| crystal | symmetry | functional | volume [Å³ per atom] |
|---|---|---|---|
| tetragonal La2Al2Ge2O | I4/mmm, no. 139 | ML-r²SCAN | 20.3 |
| orthorhombic NbCoVTa | Pmmm, no. 47 | ML-r²SCAN | 14.9 |
| monoclinic Ca3W2O9 | C2/c, no. 15 | ML-r²SCANh | 11.9 |
| orthorhombic Mg2CuAg5 | Pbam, no. 55 | ML-rev-vdW-DF2 | 16.6 |
| monoclinic Ag2CdSnTe3S | Cm, no. 8 | ML-r²SCAN | 31.3 |
| triclinic Na2GdMgIn3O8 | P-1, no. 2 | ML-r²SCAN | 12.6 |
| Sn7Te7Pd5Se29 | P2/m | ML-optB86b-vdW | 26.0 |
| Ba2NaLiRh2F12 | I4/mmm | ML-r²SCAN | 14.4 |
| rhombohedral Sc2W2O | R-3m, no. 166 | ML-r²SCAN | 15.5 |
| NaCu4Ag3Sb4 | P-43m | ML-r²SCAN+rVV10 | 19.5 |
| cubic Cs2AgYbCl6 | Fm-3m, no. 225 | ML-r²SCAN+rVV10 | 29.3 |
| monoclinic AgAlTeSe | Cc, no. 9 | ML-HSEsol | 27.0 |
| tetragonal Ba4Zn6FeSi8Pt | P-4m2, no. 115 | ML-r²SCAN | 20.5 |
| Ni6ScO8 | Fm-3m | ML-r²SCAN | 10.11 |
| trigonal HfReTiO6 | P-31c, no. 163 | ML-r²SCAN+U | 11.2 |
| monoclinic NaBiSb2O7 | Cm, no. 8 | ML-HSE | 13.1 |
| monoclinic Sm2Co17N3 | C2, no. 5 | ML-r²SCAN | 11.7 |
| trigonal TlMnKBr6 | P-31c, no. 163 | ML-r²SCAN+U+rVV10 | 32.7 |
| triclinic Hf3WO9 | P-1, no. 2 | ML-r²SCAN | 11.6 |
| tetragonal TlNb15O11 | P4/mmm, no. 123 | ML-GGA-PBEsol | 13.2 |
| Sc2Cr3Ag | Pmm2 | ML-r²SCAN | 17.9 |
| monoclinic MgSc2O4 | P2/c, no. 13 | ML-HSE | 11.2 |
| monoclinic SrTh3Ru3Se12 | Cm, no. 8 | ML-r²SCAN | 24.3 |
| LaNi2SnSi | P4/nmm | ML-r²SCAN | 17.9 |